Machine-learning estimates, not calculations

Compound; Method; Remark; Work of separation [J/m²]
W2C (101)/Ir4Si5 (001); surrogate r2SCAN+rVV10; -; 4.48
Pd (001)/AlN (10−10) (wurtzite structure) interface; surrogate r2SCAN+rVV10; this method failed its lab check; 2.84
Mo2N (001)/BaSnO3 (110); surrogate r2SCAN+rVV10; this method failed a lab check: work of separation; 2.48
Ag(001) on NbC(001) (rock salt structure); surrogate r2SCAN+rVV10; this method has passed no lab check, and failed one on pairs that react; 1.66
Ba3V2O8 (0001)/LaOCl (001); surrogate r2SCAN+rVV10; -; 0.26
WC (11-20)/Nb5Si3 (101); surrogate r2SCAN+rVV10; -; 5.17
Cs2GeF6 (110)/Mg3Nb6O11 (11-20); surrogate r2SCAN+rVV10; -; 0.88
Ca4Bi2O (001)/CaZn2P2 (0001); surrogate r2SCAN+rVV10; -; 0.8
Li (111)/PtSb (10-10); surrogate r2SCAN+rVV10; -; 2.25
P21/m Nb2Se3(10-1) on Pm-3m MgAg(100); surrogate r2SCAN+rVV10; -; 1.29
P42/n Zr3Si(100) on I-4 Cu2ZnSnS4(100); surrogate r2SCAN+rVV10; this method failed a lab check: work of separation; 3.26
V3B2 (201)/Ni (100); surrogate r2SCAN+rVV10; -; 5.09